# Surrogate-model predictions (not first-principles results)

Q: What does ML-HSE06 hybrid DFT give for SnSi2O6(110) surface (C2/c) (from the bulk band edges)?
A: The ionization potential is 8.5 eV.

Q: What does ML-HSE06+SOC give for the Ge–AlGaAs (Al fraction 0.5) heterointerface, coherently strained to (110)-oriented Si0.65625Ge0.34375 (remark: this method failed a lab check)?
A: The conduction band step from Ge to Al0.5Ga0.5As is 0.1 eV.

Task: estimate the ML-HSE06+SOC result for In0.4375Ga0.5625As0.1875Sb0.8125/In0.625Al0.1875Ga0.1875As0.375Sb0.625 on InP(001) (remark: this method failed a lab check).
Answer: valence band step from In0.625Al0.1875Ga0.1875As0.375Sb0.625 to In0.4375Ga0.5625As0.1875Sb0.8125 0.2 eV

Q: What does ML-HSE06 hybrid DFT give for Mn on Ga's site in AgGaTe2 (I-42d) (remark: further charges may be stable)?
A: The trap level E_t − E_v (+/0) is 0.0 eV.

Q: What does ML-r2SCAN meta-GGA give for amorphous C49Al36Ti15 oxide (remark: a learned potential made the glass)?
A: The static k value is 7.1.

Q: What does ML-HSE06 hybrid DFT give for P18H15ClO3 (P2_1)?
A: The predicted energy gap is 3.6 eV.

Q: What does ML-r2SCAN meta-GGA give for Sb2Te(010) surface (Pc)?
A: The WF is 4.4 eV.

Task: estimate the ML-r2SCAN with HSE06 band edges result for the point defect V_O in tetragonal lanthanum niobate (defect formation energy minimized over growth conditions) (remark: further charges may be stable).
Answer: defect formation energy E^f for a mid-gap Fermi level 0.2 eV